Estimates, from a fitted model

For each compound: ML-estimated enthalpy of formation ΔH_f [eV atom⁻¹]; ML-estimated Young's modulus [GPa]; ML-estimated coefficient of thermal conductivity [W/m·K]; ML-estimated atomic volume [Å³]
La3ScO6 | -3.83, 148, 3.2, 16.07
BaCu2SnTe4 | -0.64, 44.2, 0.9, 30.9
Eu3CdFe2O7 | -2.48, 135, 3.6, 13.29
Na2NiI4 | -0.93, 19.0, 0.78, 33.7
CaPb | -0.61, 41.2, 32, 30.0
TiO1.7S0.3 | -2.99, 173, 3.3, 11.94
CoAg | 0.25, 119, 50, 14.32
La3(BO3)Se3 | -2.79, 78, 1.9, 20.6
MoS4Sr | -1.12, 38.9, 2.1, 25.0
RbBe3ZnAg3Te6 | -0.43, 43.0, 0.65, 25.8
Ru11W | -0.01, 463, 48, 13.77
ErFeS3 | -1.45, 95, 1.7, 19.21
Co0.9Ni0.1Bi2.92 | 0.05, 54, 3.1, 25.5
Rh0.02Co0.98As2.92 | -0.26, 214, 12, 17.23
LaMgCl5 | -2.51, 38.2, 1.2, 25.1
RbCu2Se2 | -0.62, 38.6, 4.3, 22.8
BaCe0.93Y0.07O2.975 | -3.53, 138, 2.9, 16.89
Tb3MoAs5 | -1.11, 121, 5.2, 20.9
Ba3Co2Te3O14 | -1.96, 106, 2.1, 14.09
TmPt1.6Ag0.4 | -0.98, 154, 17, 18.67
Ca6PdO8 | -2.80, 170, 4.2, 13.43
Pd3Mo | -0.08, 242, 32, 14.58
YbBi3Br12 | -1.04, 18.1, 0.40, 34.6
PO2 | -2.17, 43.7, 5.0, 13.53